Calculated results with some random noise added

monoclinic ZrO2 (P21/c), Nb atom occupying a Zr site paired with an extra, interstitial O atom by approximate HSE06 => ε(-1/-2) above the valence band maximum 4 eV
cubic diamond (C), O replacing a C atom beside N on the C site by approximate HSE06 => binding energy for N_C(0) + O_C(-1) → N_C–O_C(-1) 4.12 eV
m-HfO2, S_O-Li_i complex by approximate HSE06 (remark: some electrons of S_O–Li_i(-1) may be the host's own; some electrons of Li_i(-1) may be the host's own; a level of S_O–Li_i may be missing) => pair binding energy at total charge -1 0.27 eV
4H-SiC, first-neighbour pair formed by the O_C substitutional defect and Be at a site normally held by Si by approximate HSE06 => binding energy when E_F lies at the valence band's top 1.95 eV
α-Al2O3, Ti_Al substitutional defect and C at a site normally held by Al on neighbouring sites by approximate HSE06 (remark: C_Al–Ti_Al(-4) has rearranged away from the named sites; the host may rearrange around C_Al–Ti_Al(-4); the host may rearrange around C_Al(-3)) => pair binding energy at total charge -4 1.62 eV
Hf0.5Zr0.5O2 in hafnia's polar orthorhombic form, with Hf and Zr in alternate (001) planes, Si_Hf-Ta_Hf complex by approximate HSE06 => +1/-1 thermodynamic level below the CBM 1.14 eV